# Predictions of a model fitted to DFT for known or invented materials

[ML-DFT (r2SCAN)] Sc2Si (space group I4/mmm): modulus of rigidity (G) = 52 GPa
[ML-r2SCAN+rVV10] ordered RbI0.5Cl0.5 (space group R-3m): modulus of rigidity (G) = 6.7 GPa
[ML-DFT (r2SCAN)] Nb6VGaNi9Pt (space group P4mm): modulus of rigidity (G) = 66 GPa
[ML-DFT (r2SCAN)] Mg3NpN4 (space group P1): modulus of rigidity (G) = 76 GPa
[ML-r2SCAN+U+rVV10] ZnBi2Te4 (space group R-3m): modulus of rigidity (G) = 16.7 GPa
[ML-DFT (r2SCAN)] GaAg(SO4)2 (space group P21/m): modulus of rigidity (G) = 23.2 GPa
[ML-DFT (r2SCAN)] Er2Fe3Al (space group R-3m): modulus of rigidity (G) = 56 GPa
[ML-DFT-PBEsol] Ce2TiN3 (space group P-3m1): modulus of rigidity (G) = 109 GPa